A machine-learned model estimated all of the following values to approximate the stated functional; they are not calculations or measurements. Some random noise has been added.

For the best-site segregation energy (interface minus semiconductor interior) of one B atom in an interstitial position at the interface between amorphous Ta0.7La0.3O2.2 and Si(001) (remark: an idealized interface; a learned potential made the glass), ML-predicted r2SCAN yields -2.83 eV.
Checked the ML-predicted HSE06 defect-pair binding energy for O on the Ge sublattice next to the N_Ge substitutional defect in SiGe, ordered as zinc blende (the real alloy is random) (remark: all defects neutral) and got 0.7 eV.
Estimated binding energy (separated minus paired, all defects neutral) for interstitial Pd directly beside substitutional Pt on the La site in LaAlO3 (R-3c) (ML-predicted HSE06): 3.3 eV.
The ML-predicted r2SCAN functional places the work of separation after relaxation for an interface holding 3.1 atoms of H per square nanometre between Mg(0001) and rock salt-type MgO(001) (remark: not checked against measurements) at 0.3 J/m².
For reference, the ML-predicted r2SCAN relaxed work of separation for Pt(111) on VN(001) (rock salt structure) with a sheet density of 1.2e15 N atoms per cm² between them (remark: not checked against measurements) is 0.37 J/m².
We consider the nearest-neighbour pair of P on the Ge sublattice and the Zn-on-Ge substitution in Ge (Fd-3m) (remark: all defects neutral), for which the ML-predicted HSE06 pair binding energy is 1.5 eV.
Note that the ML-predicted HSE06 association energy (energy released on pairing, with all species neutral) for a single Ru interstitial trapped at a vacancy on the Si sublattice in SiGe (F-43m) is 3.0 eV.
In this work, the relaxed separation work for the Co(0001)/Ti-ended PbTiO3(100) (tetragonal perovskite structure) interface with Cr impurities at 6.1e14 cm⁻² (remark: this method failed a lab check: a work of adhesion's change between two substrates) at the ML-predicted r2SCAN+rVV10 level is about 2.2 J/m².
The table lists the ML-predicted r2SCAN interfacial dopant segregation energy for the Y/Si(110) heterointerface hosting Al on a host lattice site (remark: an idealized interface) as -0.8 eV.
The predicted pair binding energy (energy of the isolated neutral defects minus that of the neutral pair) for substitutional Mg directly beside an extra Cr atom between lattice sites in germanium, using ML-predicted HSE06, is 1.88 eV.
With exchange and correlation described by ML-predicted HSE06, the pair binding strength (energy by which the neutral pair lies below its separate neutral constituents) for a pair of adjacent defects in monolayer MoTe2 comprising an extra W atom on the monolayer and a single S adatom is 1.37 eV.
Note on amorphous Hf0.5Zr0.5O1.45N0.36 on Si(001) with the Bi_Si substitutional defect at the interface (remark: an idealized interface; a learned potential made the glass): best-site segregation energy (interface minus semiconductor interior) with ML-predicted r2SCAN is -0.9 eV.
